Estimates for ideal, clean interfaces

{"compound": "Fd-3m YIr2(110) on P63/mmc Ti(10-11)", "method": "ML-estimated r2SCAN+rVV10", "work of separation [J/m²]": 5.38}